All results below come from a machine-learned surrogate that estimates what the named method would give; none is a calculation or measurement. Some random noise has been added.

The ML-DFT-r2SCAN data give the dopant segregation energy for the B-on-Si substitution at the amorphous Dy0.6Hf0.4O1.7/SiGe3(001) interface (remark: an idealized interface; a learned potential made the glass) as about -0.4 eV.
For amorphous Al0.5Ca0.5O0.91N0.23 on Si3Ge(001) with a single Bi atom replacing Si at the interface (remark: an idealized interface; a learned potential made the glass), the ML-DFT-r2SCAN interfacial segregation energy (energy at the preferred interface site, taking the semiconductor interior as zero) is about -0.73 eV.
Estimated segregation energy (dopant energy at the best interface site minus that inside the semiconductor) for an interstitial W atom at an interface site in the Zr5Ge3/Si(111) stack (remark: an idealized interface) (ML-DFT-r2SCAN): -3.4 eV.
For the Ta5Si3/Ge(100) heterointerface hosting interstitial Co (remark: an idealized interface), the ML-DFT-r2SCAN solute segregation energy (energy with the dopant at its preferred interface site less that with it in the semiconductor) is -2.4 eV.
ML-DFT-r2SCAN interface segregation energy (referenced to the dopant inside the semiconductor, negative if the best interface site attracts it) for ScGa on SiGe(110) with Sb on a host lattice site at the interface (remark: an idealized interface): -1.1 eV.
The ML-DFT-r2SCAN number for the energy of segregation (dopant at the optimal interface site minus dopant in the semiconductor) of Ti2Pd3 (relaxed from COD 1522188) on Si(100) with an extra Hf atom between lattice sites at the interface (remark: an idealized interface) is -2.9 eV.
The ML-DFT-r2SCAN number for the interface segregation energy (lowest-energy interface site minus semiconductor bulk site) of Sn occupying one Si site at the plane of contact between EuSi2 and SiGe(100) (remark: an idealized interface) is -0.76 eV.
If you need the interfacial dopant segregation energy for the O interstitial at the plane of contact between TaGe2 and Si(100) (remark: an idealized interface), ML-DFT-r2SCAN gives -0.3 eV.
Entry for an interface between amorphous La0.9Ga0.1O1.5 and SiGe(100) containing Sn occupying one Si site (remark: an idealized interface; a learned potential made the glass): ML-DFT-r2SCAN dopant segregation energy = -0.05 eV.
The interface segregation energy that ML-DFT-r2SCAN assigns to an interface between amorphous ErLaO3 and Si(100) containing one Ni atom in an interstitial position (remark: an idealized interface; a learned potential made the glass) is about -0.61 eV.
If you need the solute segregation energy (energy with the dopant at its preferred interface site less that with it in the semiconductor) for a single As atom replacing Si at the boundary between Si(110) and a film of YPt2 (remark: an idealized interface), ML-DFT-r2SCAN gives -0.8 eV.
